Estimated by a model fitted to DFT

{"formula": "m-hafnium oxide", "case": "(C_i + Cr_i) complex", "xc": "ML-estimated HSE", "remark": "shallow levels aren't counted", "(5+/6+) thermodynamic transition level above the valence band edge [eV]": 2.13}